{"formula": "Y8C4O3(001) slab", "sg": "C2/m, no. 12", "xc": "ML-RPBE", "RPBE ΔE_ads(*N) [eV]": -1.59}
{"formula": "crystalline AlTc electrode on a-HfSiO4", "xc": "ML-r2SCAN", "remark": "a learned potential made the glass; this method failed a lab check", "effective work function [eV]": 4.37}
{"formula": "magnesium sesquicarbide", "sg": "C2/m, no. 12", "case": "Mg vacancy hopping, ion charge: 2, path: the easiest", "xc": "ML-HSE06 on a learned potential's paths", "activation energy for migration [eV]": 0.92}
{"formula": "MoNb on amorphous Al2O3 with 7 O/nm² between them", "xc": "ML-r2SCAN", "remark": "a learned potential made the glass", "work per unit area to separate the interface without relaxation [J m-2]": 2.11}
{"formula": "non-crystalline Si19.6B10.5Zr4.9O64.9", "xc": "ML-r²SCAN+rVV10", "remark": "a learned potential made the glass", "formation energy per atom (E_form) [eV/atom]": -2.93}
{"formula": "LaPd3", "sg": "Pm-3m", "xc": "ML-r2SCAN", "r2SCAN plasma frequency [eV]": 4.57}
{"formula": "Ga0.25In0.75P/Al0.1875In0.8125As0.125P0.875 heterostructure, (001) orientation, at the in-plane lattice constant of GaP", "xc": "ML-HSE06 + SOC", "remark": "this method failed a lab check", "valence band discontinuity ΔE_v (positive if higher in In0.75Ga0.25P) [eV]": -0.02}
{"formula": "NdAl3C3", "sg": "R3m, no. 160", "case": "neutral Al-site vacancy (V_Al), Al-rich", "xc": "ML-r2SCAN", "defect formation enthalpy ΔH_f [eV]": 4.09}